Estimated by a model fitted to DFT

[estimated HSE06] Sc2O3 in Ia-3, vacancy-mediated La diffusion, bixbyite, on Sc's site, paired with a vacancy of Sc, charge -3: long-range migration barrier = 2.87 eV
[ML-predicted HSE06] MgO in Fm-3m, one Ga atom in place of a host Mg atom immediately neighbouring the Cl_i defect: binding energy (positive if they attract) (Fermi level at the conduction band's bottom) = 0.36 eV
[estimated HSE06] bixbyite Y2O3, Al at a site normally held by Y next to La occupying one Y site: binding energy in the neutral charge state = 0.24 eV
[ML-estimated r2SCAN] Al2O3 in C2/m, +3 state of Mo(i), θ-phase: long-range migration barrier = 1.67 eV
[ML-predicted HSE06] cubic BN, nearest-neighbor pair of interstitial N and a W atom occupying a B site: binding energy (positive if they attract) (W_B(+1) + N_i(-1) → W_B–N_i(0)) = 3.1 eV
[estimated r2SCAN] CdTe, interstitial Sc in the +1 charge state, zinc-blende: energy barrier for diffusion (excluding formation) = 0.9 eV
[surrogate HSE06] wurtzite GaN in P63mc, B_Ga-O_i complex (remark: shallow levels aren't counted): +2/+1 level, VBM-referenced = 0.17 eV
[ML-predicted HSE06] wurtzite ZnO, complex of S at a site normally held by O and Nb occupying one Zn site at nearest-neighbour separation: binding energy of the neutral pair = 0.01 eV
[ML-HSE06] zinc-blende AlAs, 1NN complex of the Cl interstitial with P substituting for Al: binding energy (positive if they attract) (Fermi level at the conduction band's bottom) = 0.93 eV
[surrogate HSE06] diamond cubic Si, complex of palladium at a silicon site and antimony at a silicon site (remark: shallow levels aren't counted): ε(+1/0) − E_V = 0.52 eV
[estimated HSE06] beta-Ga2O3 in C2/m, Cl-on-O substitution and the B-on-Ga substitution on neighbouring sites: binding energy (positive if they attract) (between neutral defects) = 0.84 eV
[estimated HSE06] zircon, ZrSiO4, Cd_Si-Y_Si complex (remark: shallow levels aren't counted): transition level above valence band (+1/0) = 0.75 eV
[estimated HSE06] InGaZnO4 in P2/m, Hf at a site normally held by Zn next to substitutional S on the O site, an ordered alloy: pair binding energy (Hf_Zn(+2) + S_O(0) → Hf_Zn–S_O(+2)) = -0.18 eV
[ML-estimated HSE06] monoclinic ZrO2, Li interstitial paired with Hf occupying one Zr site at nearest-neighbour distance: binding energy (attraction positive) for Hf_Zr(0) + Li_i(-1) → Hf_Zr–Li_i(-1) = 0.07 eV
[ML-predicted r2SCAN] GeO2 in P42/mnm, Pd atom at an interstitial site carrying total charge 0, rutile: energy barrier for diffusion (excluding formation) = 0.37 eV
[ML-predicted HSE06] alpha-quartz SiO2 in P3221, Hf on Si's site next to interstitial vanadium (V, which isn't a vacancy): association energy (isolated defects minus complex) for neutral pair from neutral constituents = 0.62 eV
[surrogate HSE06] anatase TiO2, nearest-neighbor pair of the O vacancy and a La atom occupying a Ti site (remark: shallow levels aren't counted): transition level below conduction band (+2/+1) = 2.78 eV
[ML-estimated r2SCAN] wurtzite AlN, interstitially diffusing Br in charge state +3: migration enthalpy = 1.99 eV
[ML-predicted HSE06] monoclinic HfO2, complex of Nb substituting for Hf and a Ni atom occupying a Hf site (remark: shallow levels aren't counted): -1/-2 thermodynamic level (from VBM) = 4.24 eV
[estimated HSE06] Hf0.5Zr0.5O2 in hafnia's polar orthorhombic form, with Hf and Zr in alternate (001) planes, complex of a B_Zr substitution and an O vacancy (remark: shallow levels aren't counted): distance of the -1/-2 level below the conduction band = 0.47 eV
[surrogate HSE06] diamond-cubic Ge in Fd-3m, interstitial Cr next to interstitial Li (remark: shallow levels aren't counted): +2/+1 transition level relative to the CBM (downward) = 0.42 eV
[surrogate HSE06] rhombohedral LaAlO3, In on Al's site next to a vacancy of La: energy gain upon In_Al(0) + v_La(-1) → In_Al–v_La(-1) = 0.56 eV
[ML-predicted HSE06] 3C-SiC in F-43m, substitutional Pt on the Si sublattice next to Sb at a Si site: fixed-charge binding energy for Pt_Si(-1) + Sb_Si(+1) → Pt_Si–Sb_Si(0) = 0.36 eV
[ML-estimated HSE06] zinc-blende GaAs in F-43m, P at a site normally held by As in the first coordination shell of Cu at a site normally held by Ga: binding energy of the neutral pair = 0.19 eV